Approximate values: calculated results with some random noise added.

Approximate r2SCAN meta-GGA | As diffusing interstitially in zinc-blende ZnTe (q = +1) | 3D migration barrier | 0.60 eV
The predicted 3D migration barrier for P-vacancy-assisted migration of P-site As in zinc-blende gallium monophosphide (q = +1), using approximate HSE06 hybrid DFT, is about 2.65 eV.
Approximate HSE06 hybrid DFT migration barrier Em in the [1 0 0] direction for Br diffusing interstitially in polar orthorhombic hafnium(IV) oxide (q = +1): 0.9 eV.
For Mg-vacancy-assisted migration of Mg-site Ca in rock-salt magnesium monoxide (q = -2), the approximate r2SCAN meta-GGA 3D migration barrier is 2.3 eV.
In the approximate r2SCAN meta-GGA description of As diffusing interstitially in α-quartz germanium(IV) oxide (q = -1), the barrier to migration along, but not necessarily only along, [0 0 1] is 1.34 eV.
